- MgHg3Te4 (space group P-43m), Ge on Hg's site: ML-HSE06 hybrid DFT (remark: further charges may be stable) (-/0) thermodynamic transition level above the valence band edge 1.06 eV
- tetragonal Sm₂Hf₂O₅Se₂ (space group I4/mmm), magnesium substituting for samarium: ML-HSE06 hybrid DFT (remark: further charges may be stable; 4f levels left out) (-/0) thermodynamic transition level above the valence band edge 0.08 eV
- Al2Te3 (space group Cc), Mg on Al's site: ML-HSE06 hybrid DFT (remark: further charges may be stable) (-/0) thermodynamic transition level above the valence band edge 0.20 eV
- NaGaS2 (space group Pna21), S vacancy: ML-HSE06 hybrid DFT (remark: further charges may be stable) (-/0) thermodynamic transition level above the valence band edge 3.30 eV
- monoclinic AgInTeSe (space group Cc), bromine substituting for selenium: ML-HSE06 hybrid DFT (remark: further charges may be stable) (-/0) thermodynamic transition level above the valence band edge 1.09 eV
- monoclinic Cu₂MgSiTeS₃ (space group Cm), missing silicon atom: ML-HSE06 hybrid DFT (remark: further charges may be stable) (-/0) thermodynamic transition level above the valence band edge 0.88 eV
- trigonal Ba₂CaTe₃ (space group P3̄m1), oxygen substituting for tellurium: ML-HSE06 hybrid DFT (remark: further charges may be stable) (-/0) thermodynamic transition level above the valence band edge 2.43 eV
- monoclinic Zn₃TeSe₂ (space group Cc), nitrogen substituting for selenium: ML-HSE06 hybrid DFT (remark: further charges may be stable) (-/0) thermodynamic transition level above the valence band edge 0.04 eV
- GeSe (space group Pnma), B on Ge's site: ML-DD-RSH-CAM (remark: further charges may be stable) (-/0) thermodynamic transition level above the valence band edge 0.71 eV
- monoclinic CuBeGaSe₃ (space group Cm), nitrogen substituting for selenium: ML-HSE06 hybrid DFT (remark: further charges may be stable) (-/0) thermodynamic transition level above the valence band edge 0.04 eV
- rhombohedral silver aluminium oxide (space group R3̄m), silicon substituting for aluminum: ML-r2SCAN with HSE06 band edges (remark: further charges may be stable) (-/0) thermodynamic transition level above the valence band edge 3.08 eV
- monoclinic Na₅NpS₅ (space group C2/m), missing sulfur atom: ML-r2SCAN with HSE06 band edges (remark: further charges may be stable) (-/0) thermodynamic transition level above the valence band edge 1.97 eV
- orthorhombic Sr₂BN₂F (space group Pnma), indium substituting for fluorine: ML-r2SCAN with HSE06 band edges (remark: further charges may be stable) (-/0) thermodynamic transition level above the valence band edge 2.21 eV
- chalcopyrite In₀.₅Ga₀.₅As, yttrium substituting for gallium: ML-HSE06 hybrid DFT (remark: further charges may be stable) (-/0) thermodynamic transition level above the valence band edge 1.47 eV
- rhombohedral Sr₂O(CN₂) (space group R3̄m), missing nitrogen atom: ML-r2SCAN with HSE06 band edges (remark: further charges may be stable) (-/0) thermodynamic transition level above the valence band edge 4.48 eV
- Zn2SeS (space group R3m), N on S's site: ML-r2SCAN with HSE06 band edges (remark: further charges may be stable) (-/0) thermodynamic transition level above the valence band edge 0.10 eV
- monoclinic ordered Sc₀.₂₅Al₀.₇₅N (space group Cm), missing nitrogen atom: ML-HSE06 hybrid DFT (remark: further charges may be stable) (-/0) thermodynamic transition level above the valence band edge 4.32 eV
- NaPO3 (space group R3c), Sr on Na's site: ML-HSE06 hybrid DFT (remark: further charges may be stable) (-/0) thermodynamic transition level above the valence band edge 6.33 eV
- hexagonal dicalcium stannide (space group P6̄2m), vanadium substituting for tin: ML-r2SCAN+rVV10 with HSE06 band edges (remark: further charges may be stable) (-/0) thermodynamic transition level above the valence band edge 0.19 eV
- Na3PO4 (space group Pmn21), Na vacancy: ML-r2SCAN with HSE06 band edges (remark: further charges may be stable) (-/0) thermodynamic transition level above the valence band edge 1.77 eV
- monoclinic CuCdGaS₃ (space group Cm), titanium substituting for gallium: ML-r2SCAN with HSE06 band edges (remark: further charges may be stable) (-/0) thermodynamic transition level above the valence band edge 1.67 eV
- Rb3TbSc9GaO18 (space group P63cm), Mn on Ga's site: ML-r2SCAN with HSE06 band edges (remark: further charges may be stable; 4f levels left out) (-/0) thermodynamic transition level above the valence band edge 3.26 eV
- ZrO2 (space group P21/c), Nb on Zr's site: ML-HSE06 hybrid DFT (remark: further charges may be stable) (-/0) thermodynamic transition level above the valence band edge 4.38 eV
- tetragonal double perovskite Sr₂GaSbO₆, nitrogen substituting for oxygen: ML-HSE06 hybrid DFT (remark: further charges may be stable) (-/0) thermodynamic transition level above the valence band edge 2.17 eV